| Compound | Symmetry | System | Functional | Remark | Result |
|---|---|---|---|---|---|
| PtO(SeO4) | P4/n | (001) surface | ML-r2SCAN | - | E$_{vac}$ − E$_{VBM}$ 7.91 eV |
| Na on 4H-SiC(000-1) | - | - | ML-r2SCAN with HSE06 band edges | this method failed a lab check | electron barrier height 3.00 eV |
| monoclinic Ba$_{3}$Pd$_{4}$Sc$_{7}$ | C2/m, #12 | - | ML-r2SCAN | - | ω$_{p}$ 1.79 eV |
| film of Ir(111) on Ta$_{2}$O$_{5}$(100) (B-type pentoxide structure) | - | - | ML-r2SCAN+rVV10 | this method failed a lab check | work of separation 1.14 J/m² |
| YbSbO4 | I41/amd | - | ML-r2SCAN | - | estimated bandgap 0.75 eV |
| tetragonal Ir$_{5}$GaAu$_{2}$B$_{2}$ | P4/mbm, #127 | neutral Ir vacancy, Ir-rich | ML-r2SCAN | - | formation energy E$_{f}$ 0.68 eV |
| tetragonal CaPt$_{5}$Si | P4/mmm, #123 | - | ML-r2SCAN | - | formation enthalpy -0.71 eV atom⁻¹ |
| trigonal MgCoNiO$_{3}$ | P3m1, #156 | - | ML-HSE06 | - | static relative permittivity 12.1 |
| bilayer IrC$_{2}$N$_{2}$S$_{2}$ | - | - | ML-r2SCAN+rVV10 | this method failed a lab check | work of separation 0.244 J/m² |
| Mg6SeS5 | C2/m | Li on Mg's site, in the growth that favours it most | ML-r2SCAN with HSE06 band edges | further charges may be stable | defect formation energy at mid-gap -0.35 eV |
| (001) monoclinic TiMnCrCo$_{2}$C$_{2}$ surface | P2$_{1}$/m, #11 | - | an ML model of the study of adsorption in HSE06+D4 (starting from r2SCAN's structures) | - | H adsorption energy (HSE06+D4) -0.67 eV |
| Zr2CoSb | P21/m | (115) surface | ML-r2SCAN | - | work function Φ 3.90 eV |
| triclinic Ni$_{3}$V$_{2}$O$_{8}$ | P-1, #2 | - | ML-r2SCAN and HSE06 | - | clamped-ion dielectric permittivity ε(∞) 4.66 |
| monoclinic LiSn$_{11}$O$_{24}$ | P2/m, #10 | - | ML-r2SCAN | - | bulk modulus 181 GPa |
| a-Si$_{5}$As$_{16}$Te$_{41}$Se$_{38}$ (at.%) | - | - | ML-r2SCAN+D3 | a learned potential made the glass | energy of formation per atom 0.01 eV atom⁻¹ |
| orthorhombic BaZrF$_{6}$ | Cmme, #67 | Zr self-interstitial, in the growth that favours it most | ML-r2SCAN with HSE06 band edges | further charges may be stable | defect formation energy at mid-gap -2.72 eV |
| film of fcc Th(110) on hexagonal MoSe$_{2}$(0001), coincidence cell 2 | - | - | ML-r2SCAN+rVV10 with HSE06 band edges | this method failed a lab check | electron barrier height 0.49 eV |
| monoclinic LiMn(SeO$_{4}$)$_{2}$ | C2/m, #12 | - | ML-r2SCAN | - | effective mass of electrons 8.0 m_e |
| Th3AsN3 | R3m | - | ML-HSE06 with spin-orbit coupling where it matters, averaged at 300 K, over all directions | - | ⟨m$_{h}$*⟩ (HSE06) 0.75 m_e |
| VPd$_{3}$/Si(001) contact | - | - | ML-r2SCAN | - | interface energy per unit area -0.81 J/m² |
| film of hexagonal Pm(0001) on antifluorite K$_{2}$Te(111) | - | - | ML-r2SCAN+rVV10 with HSE06 band edges | this method failed a lab check; 4f levels left out | electron barrier height 0.03 eV |
| tetragonal KZn2AlTe4 | I-42m, #121 | - | ML-r2SCAN+rVV10 | - | isotopically pure average lattice thermal conductivity at 300 K (r2SCAN, BTE) 1.71 W m-1 K-1 |
| amorphous Fe48Hf46Mo6 | - | - | ML-r2SCAN | a learned potential made the glass | ΔE$_{form}$ 0.06 eV atom⁻¹ |
| triclinic Tl$_{9}$V$_{4}$Zn$_{7}$F$_{34}$ | P-1, #2 | - | ML-HSE06 | - | clamped-ion dielectric permittivity ε(∞) 2.93 |